Ca9Te2I5F15 (space group P-1, no. 2) was studied in ML-r2SCAN shifted to the HSE06 gap, where its optical absorption edge at 1 μm⁻¹ (direct transitions only) equals 2.34 eV.

Within ML-DFT (r2SCAN), Ca2GaF7 (space group C2/m, no. 12) is found to have an estimated Eg^dir of 7.00 eV.

La2SnO4 (space group P21/c, no. 14) was studied in ML-r2SCAN+rVV10, where its C12 equals 55 GPa.

Sc5CH4 (space group I4/m, no. 87) was studied in ML-DFT (r2SCAN), where its C66 equals 58.4 GPa.

CuCdSe4O10 (space group I-42d, no. 122) was studied in ML-r2SCAN+U, where its energy separation to the next valence band of the same spin equals 0.007 eV.

Mg2FeB4H15 (space group P4/nmm, no. 129) was studied in ML-DFT (r2SCAN), where its hole-polaron mass m_pol equals 7.7 m₀.

Within ML-DFT (r2SCAN), GeS2 (space group I-42d) (at 300 K) is found to have a lattice contribution to the thermal diffusivity of 4.9 mm²/s.

Within ML-r2SCAN+rVV10, K2Se3 (potassium triselenide) (space group Pnma, no. 62) is found to have an n-type DOS effective mass of 1.26 m₀.

Within ML-r2SCAN+U and HSE06, CaCuCoF6 (space group C2) is found to have a maximum longitudinal piezoelectric stress coefficient of 0.33 C/m2.

SrNb2AsSe10 (space group C2/c, no. 15) was studied in ML-r2SCAN+rVV10 shifted to the HSE06 gap, where its static electronic birefringence equals 0.39.

Within ML-r2SCAN with HSE06 band edges, the In_Ag defect in AgIn(SeO3)2 (space group Pnma, no. 62) (in the growth limit that most favours this defect) (remark: further charges may be stable) is found to have a defect formation energy at the valence band maximum (q = 0) of 2.62 eV.

Na3GaP2 (space group Ibam, no. 72) (300 K) was studied in ML-DFT (r2SCAN), where its frequency at 90% cumulative lattice thermal conductivity equals 195 cm^-1.

Within ML-r2SCAN+rVV10, amorphous H34Ti43Si23 at 2.020 g/cm³ (remark: a learned potential made the glass; the potential biases the coordination) is found to have a mean coordination of 7.2.

Li3FeP2 (space group Ibam) was studied in ML-DFT (r2SCAN), where its TD derived from the average phonon frequency equals 512 K.

Within ML-DFT (r2SCAN), ScZr2BiC (space group P4/mmm, no. 123) is found to have an interband part of Im ε(ω) at a photon energy of 0.75 eV of 33.7.

PdGeTe4 (space group P-3m1) was studied in ML-DFT (r2SCAN), where its lowest bulk plasmon energy equals 17.5 eV.

Within ML-r2SCAN+U, Bi2NiMnO6 (bismuth nickel manganese oxide) (space group C2/c, no. 15) is found to have a vibrational Helmholtz free energy at 298 K of 25 meV/atom.

Ca5Al8Sn2C12 (space group P4/mmm, no. 123) was studied in ML-DFT (r2SCAN), where its formation energy per atom including spin-orbit coupling equals -0.23 eV atom⁻¹.

Lu2ScSnSe2 (space group P4mm) was studied in ML-r2SCAN+rVV10, where its interband part of Im ε(ω) at a photon energy of 1.25 eV equals 9.7.

Within ML-r2SCAN+rVV10, CuSn4As4Pd2Se3 (space group Cm) is found to have a resistivity × MFP along the best axis of 25.8 ×10⁻¹⁶ Ω m².

Within ML-r2SCAN with HSE06's shift, amorphous La67Zr16Y12Si5 oxide (remark: a learned potential made the glass; this method failed a lab check) is found to have a n at 633 nm of 2.057.

Within ML-DFT (r2SCAN), Y3Rh2In4 (space group C2/m) is found to have an interband part of Im ε(ω) at a photon energy of 1.25 eV of 27.0.

BaZn2 (space group Pm-3m, no. 221) was studied in ML-DFT (r2SCAN), where its average sound velocity equals 1.66 km s⁻¹.

Within ML-r2SCAN shifted to the HSE06 gap + SOC, Sm2Bi2SeSO4 (space group P21/m, no. 11) is found to have a n(589 nm) of 3.24.

Rb2LaTa5O15 (space group P4/mbm, no. 127) was studied in ML-DFT (r2SCAN), where its Poisson's ratio equals 0.272.

Within ML-DFT (r2SCAN), Hf2Mg2TiCu2Mo8 (space group P4mm, no. 99) is found to have a lowest bulk plasmon energy of 13.4 eV.

Within ML-DFT (r2SCAN), Y4NAu3 (space group P4/mmm, no. 123) is found to have a reflectance R(λ_dip) of 27.5 %.

Within ML-DFT (r2SCAN), Sc2Al2Te3PbSe3 (space group P212121, no. 19) (300 K) is found to have an isochoric heat capacity Cv of 1.40 MJ/(m³ K).

Na5H4F (space group R-3m, no. 166) was studied in ML-r2SCAN shifted to the HSE06 gap, where its n(589 nm) equals 1.62.

a (111)-oriented FeLa2S4 surface (space group Fd-3m, no. 227) was studied in ML-DFT (r2SCAN), where its tensile surface stress τ averaged over in-plane directions equals 0.01 N/m.

Within ML-DFT (r2SCAN), Au6InGe2 (space group C2/m, no. 12) is found to have a D(EF) with spin-orbit interaction of 0.312 per eV per atom.

Within ML-DFT (r2SCAN), RbB3O5 (rubidium triborate) (space group P212121, no. 19) is found to have a reflectivity below the band gap of 0.0450.